Machine-learning estimates, not calculations

At the surrogate HSE06 level, a complex of N substituting for O and Zr on the Cu site in cuprite Cu2O shows a E_B (neutral) of 2.02 eV.
According to surrogate HSE06, a nearest-neighbor pair of interstitial nickel and germanium replacing a silicon atom in diamond cubic Si (Fd-3m) has a binding energy (Fermi level at the conduction band's bottom) of -0.07 eV.
According to ML-HSE06, one Si atom in place of a host Sn atom and a vacancy left by a missing Sn atom on neighbouring sites in rutile SnO2 (P42/mnm) has a binding energy of the -4 complex of 0.82 eV.
At the estimated HSE06 level, N on B's site next to interstitial Cu in bulk hexagonal BN shows a binding energy (positive if they attract) (N_B(+1) + Cu_i(+1) → N_B–Cu_i(+2)) of -0.45 eV.
According to estimated HSE06, a nearest-neighbor pair of substitutional Zn on the Ga sublattice and substitutional Se on the N sublattice in wurtzite GaN has a pair binding energy for a Fermi level at mid-gap of 0.83 eV.
According to ML-HSE06, a complex of tin substituting for silicon and interstitial lithium in SiGe, ordered as zinc blende (the real alloy is random) has a binding energy when E_F lies at mid-gap of 0.09 eV.
According to ML-HSE06, a single Cl atom replacing O directly beside Si on the O sublattice in bixbyite In2O3 has a complex binding energy with E_F at mid-gap of -0.87 eV.
According to ML-estimated HSE06, a complex of a Be atom occupying a Mo site and a vacancy on the S site in bulk 2H-MoS2 has a binding energy for Be_Mo(-2) + v_S(0) → Be_Mo–v_S(-2) of 0.91 eV.
At the ML-estimated HSE06 level, a nearest-neighbor pair of an extra, interstitial Fe atom and Ca substituting for Zn in cubic ZnTe shows a pair binding energy at total charge +2 of 0.2 eV.
According to ML-HSE06, Y replacing a Hf atom beside substitutional Sc on the Hf sublattice in HfZrO4 (Pc) (an ordered alloy) has a binding energy associated with Sc_Hf(+1) + Y_Hf(0) → Sc_Hf–Y_Hf(+1) of 0.96 eV.
At the estimated HSE06 level, a complex of Ba at an In site and an extra, interstitial H atom in zinc-blende InP (F-43m) shows a binding energy (positive if they attract) (Fermi level at the conduction band's bottom) of 0.84 eV.
According to estimated HSE06, the Ag_B-N_As complex in zinc-blende BAs has a complex binding energy, Ag_B(+1) + N_As(0) → Ag_B–N_As(+1) of 1.31 eV.
According to estimated HSE06, a Ga atom occupying a Zr site beside Ba on the Zr site in monoclinic ZrO2 has an energy lowering upon pairing, Ba_Zr(-2) + Ga_Zr(-1) → Ba_Zr–Ga_Zr(-3) of 0.41 eV.
According to ML-predicted HSE06, a missing N atom beside Ca on the Si site in β-Si3N4 (P63/m) has a binding energy (positive if they attract) (between neutral defects) of 4.94 eV.
According to ML-HSE06, Nb substituting for W next to a P atom occupying a W site in bulk 2H-WS2 has a binding energy with pair and constituents neutral of 0.1 eV.
According to estimated HSE06, the Si_O-Cu_i complex in alpha-quartz GeO2 (P3121) has a complex binding energy with E_F at the conduction band's bottom of 1.26 eV.
According to surrogate HSE06, the Ge_La-N_O complex in hexagonal La2O3 has a binding energy evaluated at mid-gap of 0.93 eV.
At the estimated HSE06 level, the nearest-neighbour configuration of Cl on the O sublattice and the Fe-on-Al substitution in corundum (Al2O3) shows a binding energy (positive if they attract) (Fermi level at the conduction band's bottom) of 1.24 eV.
At the surrogate HSE06 level, Ba at a site normally held by Mg directly beside the N_O substitutional defect in periclase (MgO) shows a binding energy (positive if they attract) (Ba_Mg(+2) + N_O(+1) → Ba_Mg–N_O(+3)) of 1.63 eV.
At the estimated HSE06 level, the Cu_i defect as a nearest neighbour of the Ni_i defect in diamond-cubic Ge shows a stabilization energy of the pair in Cu_i(+1) + Ni_i(0) → Cu_i–Ni_i(+1) of 0.11 eV.
At the ML-estimated HSE06 level, C on Ga's site next to C on O's site in β-Ga2O3 shows a binding energy of the 0 complex of 2.59 eV.
At the estimated HSE06 level, Zn at a site normally held by O as a nearest neighbour of Ga occupying one Zn site in B4 ZnO shows a binding energy evaluated at mid-gap of -0.75 eV.
At the surrogate HSE06 level, the Lu_La substitutional defect with the La monovacancy as its nearest neighbour in rhombohedral LaAlO3 shows a charge-neutral pair binding energy of 0.2 eV.
At the ML-predicted HSE06 level, the Cl interstitial with Si substituting for C as its nearest neighbour in diamond shows a Fermi-level-dependent binding energy at the conduction band's bottom of 0.58 eV.